Estimates, from a fitted model

Panel (b): La2Ta4Te8, room-temperature ML-estimated Debye temperature θ_D 144 K.
Panel (b): Pt0.08Pd0.92Te2, room-temperature ML-estimated Debye temperature θ_D 213 K.
Panel (b): Ba5Sr2Zn2Sb6, room-temperature ML-estimated Debye temperature θ_D 204 K.
Panel (b): NiPt5, room-temperature ML-estimated Debye temperature θ_D 264 K.